The following values are all machine-learning estimates of the named functional's results, rather than calculations or measurements. Some random noise has been added.

What does surrogate r2SCAN give for the interfacial dopant segregation energy of an extra Hf atom between lattice sites at the PdH/Ge(110) interface (remark: an idealized interface)? -2.87 eV.
The predicted bulk-to-interface transfer energy (dopant energy at the best interface site minus that in the semiconductor) for an extra Sc atom between lattice sites at the boundary between Si(001) and a film of amorphous Sc0.8Y0.2O1.5 (remark: an idealized interface; a learned potential made the glass), using surrogate r2SCAN, is about -2.85 eV.
Surrogate r2SCAN predicts the segregation energy (best interface site versus semiconductor bulk, negative values favour pile-up) for the Se-on-Si substitution placed at the Nb4N5 (relaxed from COD 1539323)-on-Si(001) interface (remark: an idealized interface) to be -2.1 eV.
Applied to Al at an interstitial site at the boundary between Si(001) and a film of LaGe (remark: an idealized interface), surrogate r2SCAN gives the solute segregation energy (energy with the dopant at its preferred interface site less that with it in the semiconductor) as -1.74 eV.
Surrogate r2SCAN puts the interface segregation energy (referenced to the dopant inside the semiconductor, negative if the best interface site attracts it) for the Co_i defect at the buried interface of HfGe-covered Si(001) (remark: an idealized interface) at -2.8 eV.
Next is an extra B atom between lattice sites at the Ir2Si/Si(110) interface (remark: an idealized interface), where surrogate r2SCAN puts the interfacial segregation energy at -3.5 eV.
If you need the best-site segregation energy for an extra vanadium atom between lattice sites sitting between the amorphous Sc0.9Hf0.1O1.55 film and the Si(001) surface (remark: an idealized interface; a learned potential made the glass), surrogate r2SCAN gives -0.78 eV.
Surrogate r2SCAN predicts the interfacial segregation energy (energy at the preferred interface site, taking the semiconductor interior as zero) for the Zr3Si2 (U3Si2 type)/Ge(110) interface with interstitial Cu (remark: an idealized interface) to be -1.42 eV.
Within the surrogate r2SCAN approximation, the interface segregation energy (lowest-energy interface site minus semiconductor bulk site) for the In_Si substitutional defect at the boundary between SiGe(001) and a film of Lu (hcp) (remark: an idealized interface) takes the value about -0.3 eV.
Entry for a single Sb atom replacing Si at the boundary between Si(111) and a film of HfRh (remark: an idealized interface): surrogate r2SCAN minimum segregation energy (interface minus semiconductor interior, at the most favourable site) = about -0.9 eV.
Our surrogate r2SCAN estimate of the interfacial segregation energy (energy at the preferred interface site, taking the semiconductor interior as zero) for substitutional B at the Si(111) face beneath a layer of PtGe (remark: an idealized interface) is about -0.7 eV.
In this work, the segregation energy (final minus initial energy as the dopant leaves the semiconductor interior for the best interface site) for one Cl atom in an interstitial position at the junction of TaGe2 (CrSi2 type) and Si(001) (remark: an idealized interface) at the surrogate r2SCAN level is -1.4 eV.
Applied to vanadium at an interstitial site located at the Si(110)/MoN boundary (remark: an idealized interface), surrogate r2SCAN gives the segregation energy (final minus initial energy as the dopant leaves the semiconductor interior for the best interface site) as about -1.35 eV.
Q: What is the surrogate r2SCAN best-site segregation energy for CoSi2 on SiGe(110) with a single Li interstitial at the interface (remark: an idealized interface)? A: -0.6 eV.
